Estimates from a network trained on simulations:

[ML-r2SCAN+rVV10] P6222 NbGe2(10-10) on Fd-3m Lu2Sn2O7(110) (remark: this method failed a lab check): interface separation energy = 1.71 J/m²
[ML-r2SCAN+rVV10] Cmce BaB2Se6(001) on Pnma NdRhO3(100) (remark: this method failed a lab check): interface separation energy = 0.90 J/m²
[ML-r2SCAN+rVV10] NbSe2(0001) (P6_3/mmc)/MoTe2(0001) (P6_3/mmc) junction, fit 2 (remark: this method failed a lab check): interface separation energy = 0.38 J/m²
[ML-r2SCAN+rVV10] FeP2(101) (Pnnm)/BaS(100) (Fm-3m) junction (remark: this method failed a lab check): interface separation energy = 0.81 J/m²
[ML-r2SCAN+rVV10] P42/mnm IrO2(101) on P63/mcm Y5Ge3(0001) (remark: this method failed a lab check): interface separation energy = 4.58 J/m²
[ML-r2SCAN+rVV10] MoSe2(0001) (P6_3/mmc)/AgCoO2(0001) (P6_3/mmc) junction (remark: this method failed a lab check): interface separation energy = 1.06 J/m²
[ML-r2SCAN+rVV10] NbB2(10-11) (P6/mmm)/MoSe2(0001) (P6_3/mmc) junction (remark: this method failed a lab check): interface separation energy = 0.65 J/m²
[ML-r2SCAN+rVV10] InSb(110) (F-43m)/Cu2ZnGeSe4(101) (I-42m) junction (remark: this method failed a lab check): interface separation energy = 0.65 J/m²
[ML-r2SCAN+rVV10] Zn2SiO4(11-20) (R-3)/Sm2O2Te(103) (I4/mmm) junction, fit 2 (remark: this method failed a lab check): interface separation energy = 1.41 J/m²
[ML-r2SCAN+rVV10] FePt(100) (P4/mmm)/Rh2S3(100) (Pbcn) junction (remark: this method failed a lab check): interface separation energy = 2.67 J/m²
[ML-r2SCAN+rVV10] LaOF(100) (P4/nmm)/B13C2(0001) (R-3m) junction (remark: this method failed a lab check): interface separation energy = 1.83 J/m²
[ML-r2SCAN+rVV10] TiC(100) (Fm-3m)/Sr(0001) (P6_3/mmc) junction (remark: this method failed a lab check): interface separation energy = 1.52 J/m²
[ML-r2SCAN+rVV10] HfW2(110) (Fd-3m)/Sb2Te(0001) (P-3m1) junction (remark: this method failed a lab check): interface separation energy = 3.02 J/m²
[ML-r2SCAN+rVV10] SrBiO3(010) (P2_1/c)/LaYO3(001) (Pnma) junction (remark: this method failed a lab check): interface separation energy = 2.35 J/m²
[ML-r2SCAN+rVV10] YIr2(110) (Fd-3m)/Zn2SnO4(001) (Imma) [spinel (100)] junction (remark: this method failed a lab check): interface separation energy = 2.89 J/m²
[ML-r2SCAN+rVV10] P42/mnm MgF2(101) on P63mc BeO(10-10) (remark: this method failed a lab check): interface separation energy = 1.09 J/m²
[ML-r2SCAN+rVV10] TiAl(110) (P4/mmm)/Dy(0001) (P6_3/mmc) junction (remark: this method failed a lab check): interface separation energy = 2.64 J/m²
[ML-r2SCAN+rVV10] Ag3Sn(001) (Pmmn)/In2O3(110) (Ia-3) junction (remark: this method failed a lab check): interface separation energy = 1.23 J/m²
[ML-r2SCAN+rVV10] Pnma Cr3C2(001) on P4/mbm Nb3Si2(100) (remark: this method failed a lab check): interface separation energy = 4.24 J/m²
[ML-r2SCAN+rVV10] PrHg(110) (Pm-3m)/InN(11-20) (P6_3mc) junction (remark: this method failed a lab check): interface separation energy = 2.17 J/m²
[ML-r2SCAN+rVV10] R-3 CaPdF6(01-12) on P21/c HfO2(111) (remark: this method failed a lab check): interface separation energy = 0.94 J/m²
[ML-r2SCAN+rVV10] Tl(10-10) (P6_3/mmc)/SrS(100) (Fm-3m) junction (remark: this method failed a lab check): interface separation energy = 0.47 J/m²
[ML-r2SCAN+rVV10] Li2O(111) (Fm-3m)/CaNb2O4(010) (Pbcm) junction (remark: this method failed a lab check): interface separation energy = 1.21 J/m²
[ML-r2SCAN+rVV10] AlAs(110) (F-43m)/La2Hf2O7(110) (Fd-3m) junction (remark: this method failed a lab check): interface separation energy = 1.00 J/m²